ML-r2SCAN shifted to the HSE06 gap gives K2Pb(TiO3)2 (R-3m) an Abbe's number of 25.3.

ML-DFT (r2SCAN) predicts that orthorhombic CuZn2Al (Pmmn) has a C_abs/V of a small sphere in water (400–700 nm) of 6.75 μm²/μm³.